{"formula": "NdHg(100)/Cu2ZnSiS4(110)", "xc": "ML-r2SCAN+rVV10 with HSE06 band edges", "remark": "this method failed a lab check; 4f levels left out", "n-SBH [eV]": 0.93}
{"formula": "Mo3GaSi5", "sg": "Fmm2", "xc": "ML-r2SCAN", "E_form [eV per atom]": -0.37}
{"formula": "Ag8GeS6", "sg": "Pna2_1", "case": "iron-for-germanium substitution (Fe_Ge)", "xc": "ML-HSE06", "remark": "further charges may be stable", "(0/-) defect level above the top of the valence band [eV]": 0.23}
{"formula": "Sc(0001) on TiAl-terminated Ti3AlN(001) (antiperovskite structure)", "xc": "ML-r2SCAN+rVV10", "remark": "this method failed a lab check", "work of separation [J m⁻²]": 2.79}
{"formula": "Pt(110)/YNiBi(100)", "xc": "ML-r2SCAN+rVV10", "remark": "this method failed a lab check", "work of separation [J m⁻²]": 3.65}
{"formula": "barium zirconium vanadium oxide (Ba3Zr2VO9)", "sg": "C2/m", "xc": "ML-r2SCAN+U", "hole effective mass m_h* [m_e]": 5.7}
{"formula": "Ta-Ti-Fe compound Ta7TiFe4", "sg": "R-3c", "case": "neutral tantalum vacancy (V_Ta), Ta-rich limit", "xc": "ML-r2SCAN", "E_f [eV]": 2.85}
{"formula": "lithium scandium selenide (LiSc5Se8)", "sg": "F-43m", "case": "T = 300 K", "xc": "ML-r2SCAN", "lattice contribution to thermal conductivity in the isotopically pure limit [W/(m·K)]": 4.0}
{"formula": "Gd16Bi15PO48", "sg": "R3", "xc": "ML-r2SCAN", "ε(0)": 28.6}
{"formula": "BiCaFS2 (0 0 1)", "sg": "P4/nmm", "xc": "ML-r2SCAN+rVV10", "specific surface energy [J m⁻²]": 0.33}
{"formula": "Ti(0001) on V-terminated VB2(0001) (aluminium diboride structure)", "xc": "ML-r2SCAN+rVV10", "remark": "this method failed a lab check", "work of separation [J m⁻²]": 5.23}
{"formula": "calcium cobalt nitride (CaCoN2)", "sg": "I-42d", "xc": "ML-r2SCAN, quasi-harmonic to first order", "average linear CTE at room temperature (r2SCAN) [10⁻⁶/K]": 6.8}
{"formula": "lanthanum gallium arsenide (LaGa3As2)", "sg": "C2/m", "xc": "ML-r2SCAN", "free-carrier plasma frequency [eV]": 1.98}
{"formula": "Yb3Si5/ZnO(0001) interface", "xc": "ML-r2SCAN", "specific interface energy γ_i [J m⁻²]": -3.42}
{"formula": "AuSn(10-11)/NaMgAs(001)", "xc": "ML-r2SCAN+rVV10 with HSE06 band edges", "remark": "this method failed a lab check", "n-SBH [eV]": 0.91}
{"formula": "calcium magnesium oxide (CaMg7O8)", "sg": "P3m1", "case": "neutral oxygen vacancy (V_O), O-rich limit", "xc": "ML-r2SCAN", "E_f [eV]": 6.59}